ML-r2SCAN predicts that the C9H10N2 (001) surface (#4) (from the bulk band edges) has a VBM depth below vacuum of 5.23 eV.
ML-r2SCAN predicts that the ZnAu4Ba (11-22) surface (#187) has an E_vac − E_F of 3.56 eV.
ML-r2SCAN gives TbCuSO7H3 (#62) a CBM effective mass of 16.5 mₑ.
ML-r2SCAN+rVV10 predicts that an Al(111) [Fm-3m]/ZnSe2(100) [Pa-3] junction (remark: this method failed a lab check) has a work of separation of 1.18 J/m².